Estimates, from a fitted model

Table. ML-estimated band gap [eV].
Re$_3$S$_7$Br$_7$, 1.4
LiSmZr$_2$S$_6$, 1.7
Pb$_{0.9}$Sr$_{0.1}$Se, 0.43
ZrAgRbS$_3$ (Cmcm, orthorhombic), 1.8
NiS$_3$, 1.0
Cu$_2$NiSn$_{0.85}$Ge$_{0.15}$Se$_4$, 1.1
Cd$_{0.96}$Hg$_{0.04}$S, 2.3
Cu$_{1.9}$Ni$_{0.1}$O, 2.4
Y3SbZn9Hg2N12, 1.5
LaTeBr$_{0.2}$Cl$_{0.8}$, 1.8
Ag$_2$GeTe$_4$Zn, 0.80
Pb$_3$CuLi$_2$S$_8$, 0.9
BaSe0.1S0.9 (Fm-3m), 3.6
AgAlBr3.84I0.16 (P-42c), 4.3
TaCsSe0.4S1.6O7, 3.7
EuSiHgSe$_4$, 2.2
CeKSiSe$_4$, 2.3
Eu$_{0.99}$Y$_{0.01}$O, 1.0
YKSiS$_4$, 3.6
Co$_6$Ba$_{10}$Ge$_{16}$O$_{51}$, 3.0
InCsO$_2$, 3.5
Gd$_4$SnSe$_4$O$_4$, 1.3
Ni$_{1.6}$Ca$_{0.4}$SiO$_4$, 4.2
Sr4Sn1.2Ir1.8S9Cl2, 1.6
RbCu$_2$TeSe$_{0.15}$S$_{5.85}$, 1.8
La3InCuSe7, 1.8
Mg$_2$Ge$_{0.2}$Sn$_{0.8}$, 0.37
CuBi(AsTe3)2, 0.41
InAg1.75Sb5.75Se10.25S0.75, 1.1
K$_{0.99}$Rb$_{0.01}$SbS$_2$, 1.8
La$_3$As$_2$O$_{10}$, 5.1
CsPbBr$_{1.02}$Cl$_{1.98}$, 2.7